1. hexagonal AuIn4Hf9 (P63/mmc, No. 194): ML-DFT-r2SCAN formation energy -0.25 eV/atom